Estimates, from a fitted model

For each compound: ML-estimated volume per atom [Å³/atom]; ML-estimated Debye temperature [K]; ML-estimated room-temperature thermal conductivity [W/(cm K)]; ML-estimated melting point [K]; ML-estimated bulk modulus [GPa]
HfBr$_{3}$ is 30.9 132 0.062 870 17.1
Cr2Co2H2O9 is 11.40 413 0.0254 990 52
B4MnH12Cl2C6O2 is 11.30 316 0.0270 544 18.5
MoH$_{2}$C$_{2}$AsS$_{3}$ is 16.89 235 0.055 709 19.3
EuGaSiH is 18.30 316 0.0486 1108 50.1
Li$_{2}$TeWS$_{6}$ (space group P2$_{1}$/c) is 22.0 219 0.0131 824 21.4
Rb3GdSi2O7 is 16.94 334 0.0147 1614 65
Li$_{9}$N$_{0.5}$Se$_{3.5}$ is 15.94 405 0.0236 1238 37.3